Properties predicted by machine learning for materials that may not exist (not simulated directly)

[ML-r2SCAN] amorphous La56Si26Al18 oxide (remark: a learned potential made the glass): energy of formation = -3.45 eV per atom